formula  symmetry  system  theory  remark  result
CsHgP3Sr3  Pmm2  -  ML-r2SCAN shifted to the HSE06 gap  -  refractive index at 589 nm 3.3
F-43m AlSb(110) on Fm-3m TbN(100)  -  -  ML-r2SCAN+rVV10 with HSE06 band edges  4f levels left out  conduction offset (film less substrate) 1.5 eV
BaF5W  C2/c  -  ML-r2SCAN+U  -  highest longitudinal phonon frequency at gamma 579 cm-1
AgF6La  P2/c  -  ML-r2SCAN shifted to the HSE06 gap  -  efficiency of an ideal solar cell 0.5 μm thick by direct absorption 2 %
Po2SiO5  C2/c  -  ML-r2SCAN meta-GGA  -  volume 16 Å³ per atom
Sc3YZn2  Pmc21  neutral yttrium monovacancy, in the yttrium-rich limit  ML-r2SCAN meta-GGA  -  unrelaxed formation energy 2.8 eV
Er3KN2  P63/mmc  -  ML-DFT-LDA  -  density 7.6 g/cm³
TiTe2S6  C2/m  -  ML-r2SCAN+rVV10 shifted to the HSE06 gap  -  birefringence at long wavelengths 1.3
CuSiY  P63/mmc  -  ML-r2SCAN meta-GGA  -  Debye temperature 423 K
C11H14OSe  P-1  -  ML-r2SCAN+rVV10  -  distance to the next valence band 0.09 eV
Cl4Fr3K  Cmmm  -  ML-r2SCAN+rVV10 shifted to the HSE06 gap  -  Abbe number 46
calcium hafnium sulfide  Pnma  niobium replacing hafnium  ML-DD-RSH-CAM  further charges may be stable  transition level below conduction band (+1/0) 1.1 eV
Mg9Al7Ag2Rh4  Cmme  -  ML-r2SCAN meta-GGA  -  sunlight absorbed by an opaque piece 32 %
Fr2NiH5  I4mm  -  ML-r2SCAN meta-GGA  -  hole mass (along c) 3 m_e
As2Br3In5O15Te3  Pbca  -  ML-r2SCAN+rVV10  -  vibrational free energy (200 K) 41 meV/atom
Ga4In4Nd3SSeY3  Pmmn  -  ML-r2SCAN meta-GGA  -  volume 24 Å³ per atom
PSeSn2  Pmmn  -  ML-r2SCAN+rVV10  -  width of hyperbolic range 0.06 eV
H6InLi3  P21/c  -  ML-r2SCAN meta-GGA  -  cohesive energy 2.3 eV/atom
LiCd4Ga2AgO8  P2  -  ML-r2SCAN meta-GGA  -  isochoric specific heat at 298 K 0.39 J/(g K)
K2TaO3F  I4mm  -  ML-r2SCAN + spin-orbit coupling  -  conduction spin splitting 0 meV
Nb2O12Y5  Pmn21  at a temperature of 300 K  ML-r2SCAN+U  -  median free path (heat carriers) 32 nm
B6Rh10Sc2Y3  P3m1  -  ML-r2SCAN meta-GGA  -  cohesive energy with spin-orbit coupling 6.1 eV/atom
GaMg2N4Nb  Pmn21  -  ML-r2SCAN + spin-orbit coupling  -  r2SCAN gap with the coupling 3.4 eV
AlRh3O6  R3  -  ML-r2SCAN meta-GGA  -  Young's modulus 301 GPa